Properties predicted by machine learning for materials that may not exist

ML-RPBE run on (01-12) Cu21 Ga6 Mg1 N7 surface (space group R-3, no. 148) finished: adsorption energy of O by RPBE = 0.36 eV
ML-r2SCAN run on (100) Ge2 Ni3 Si1 surface (space group Pmmn, no. 59) finished: adsorption energy of H by r2SCAN = -0.40 eV
ML-RPBE run on (001) F1 Ga1 Ni3 Pd1 surface (space group P2/m, no. 10) finished: adsorption energy of CO by RPBE = -0.60 eV
an ML model of the study of adsorption in HSE06+D4 (starting from r2SCAN's structures) run on (001) Ca2 Sb2 Zn1 surface (space group Pnma, no. 62) finished: adsorption energy of H by HSE06+D4 = 0.42 eV
an ML model of the study of adsorption in HSE06+D4 (starting from r2SCAN's structures) run on (210) Mn2 Mo3 Nb1 Si48 W18 surface (space group P4mm, no. 99) finished: adsorption energy of H by HSE06+D4 = -0.73 eV
an ML model of the study of adsorption in HSE06+D4 (starting from r2SCAN's structures) run on (001) As6 Be1 Cd2 Si3 surface (space group C2, no. 5) finished: adsorption energy of H by HSE06+D4 = -0.22 eV
an ML model of the study of adsorption in HSE06 (starting from r2SCAN's structures) run on (10-1) Co1 Sb1 Sc2 surface (space group P21/m, no. 11) finished: adsorption energy of O by HSE06 = -2.02 eV
an ML model of the study of adsorption in HSE06+D4 (starting from r2SCAN's structures) run on (012) marcasite-type RuN2 surface finished: adsorption energy of CO by HSE06+D4 = -1.75 eV
ML-RPBE run on (104) C2 Hf1 V3 surface (space group Amm2, no. 38) finished: adsorption energy of N2 by RPBE = -2.40 eV
ML-RPBE run on (011) As1 Li1 Te1 surface (space group Pnma, no. 62) finished: adsorption energy of H by RPBE = 0.34 eV
an ML model of the study of adsorption in HSE06+D4 (starting from r2SCAN's structures) run on (120) N2 Nb1 Ta1 Zr1 surface (space group P212121, no. 19) finished: adsorption energy of Cl by HSE06+D4 = -3.03 eV
ML-r2SCAN run on TaCr3P4 (space group Pm), (210) surface finished: adsorption energy of Cl by r2SCAN = -1.71 eV
an ML model of the study of adsorption in HSE06 (starting from r2SCAN+rVV10's structures) run on InGa3S5 (space group C2), (100) surface finished: adsorption energy of S by HSE06 = 0.57 eV
an ML model of the study of adsorption in HSE06 (starting from r2SCAN+rVV10's structures) run on (010) As1 Be1 P1 Sn1 surface (space group Cc, no. 9) finished: adsorption energy of H by HSE06 = -0.45 eV
ML-r2SCAN run on Ag3TiS4 (space group I-42m), (211) surface finished: adsorption energy of Cl by r2SCAN = -0.25 eV
ML-RPBE run on (101) La2 Li1 S3 surface (space group C2/m, no. 12) finished: adsorption energy of H by RPBE = 0.22 eV